Throughout this document, values are a machine-learned model's estimates of what the named functional would produce, not calculations or measurements. Some random noise has been added.

If ML-estimated r2SCAN is used for a single Pt interstitial in the interfacial region of WN (WC type)/Si(110) (remark: an idealized interface), the resulting interface segregation energy (referenced to the dopant inside the semiconductor, negative if the best interface site attracts it) is about -0.8 eV.
If ML-estimated r2SCAN is used for the C interstitial at the interface of ScGe on Ge(111) (remark: an idealized interface), the resulting segregation energy (negative when the best interface site is more stable than a site inside the semiconductor) is -2.4 eV.
If you need the segregation energy (final minus initial energy as the dopant leaves the semiconductor interior for the best interface site) for the Ni_i defect sitting between the Li (bcc) film and the SiGe(001) surface (remark: an idealized interface), ML-estimated r2SCAN gives -0.6 eV.
With ML-estimated r2SCAN, the interface segregation energy for an interstitial Pd atom at the SiGe(001) face beneath a layer of amorphous La$_{0.6}$Sc$_{0.4}$O$_{1.5}$ (remark: an idealized interface; a learned potential made the glass) is -0.3 eV.
Method: ML-estimated r2SCAN; property: bulk-to-interface segregation energy; structure: one Zr atom in an interstitial position at the interface between Mg (hcp) and Ge(001) (remark: an idealized interface); value: -1.7 eV.
The predicted minimum segregation energy (interface minus semiconductor interior, at the most favourable site) for the Hf$_3$Si$_2$ (U3Si2 type)/Si(001) heterointerface hosting Te occupying one Si site (remark: an idealized interface), using ML-estimated r2SCAN, is -1.8 eV.
[ML-estimated r2SCAN] The bulk-to-interface transfer energy (dopant energy at the best interface site minus that in the semiconductor) for Sn at a site normally held by Ge at the ZrGe$_2$/Ge(110) interface (remark: an idealized interface) is -0.41 eV.
Q: What is the ML-estimated r2SCAN segregation energy (energy change on moving the dopant from inside the semiconductor to its most stable interface site) for O at an interstitial site at the NiP (relaxed from COD 1537574)/Si(110) interface (remark: an idealized interface)? A: about -1.5 eV.
The ML-estimated r2SCAN result for the segregation energy (minimum dopant energy over interface sites minus its energy within the semiconductor) of substitutional Al placed at the VGe$_2$-on-Si(110) interface (remark: an idealized interface) is -1.2 eV.
